Machine-learning estimates for possibly hypothetical materials (not first-principles results):

compound & space group & theory & predicted least direct gap with spin-orbit coupling [eV] \\
\hline
ScAgBi2S5 & Cmc21 & ML-hybrid DFT (HSE06) & 1.46 \\